Machine-learning estimates, not calculations

Compound; Method; Remark; Work per unit area to separate the interface into two free surfaces [J/m²]
Cr3Si(100)/CrO2(100); surrogate r²SCAN+rVV10; -; 2.93
Fm-3m Pd(110) on P-3m1 Sc2C(01-11); surrogate r²SCAN+rVV10; -; 3.72
Cu3Al(021)/PdHg(111); surrogate r²SCAN+rVV10; -; 2.8
Pm-3m TbHg(110) on P-3m1 ZrSe2(0001); surrogate r²SCAN+rVV10; this method failed a lab check: work of separation; 1.39